Values estimated by a neural network for possibly hypothetical materials:

formula & space group & functional & direct absorption edge (α = 1 μm⁻¹) [eV] \\
\hline
BaVF$_{6}$ & C2/m & ML-r2SCAN+U shifted to the HSE06 gap & 3.69 \\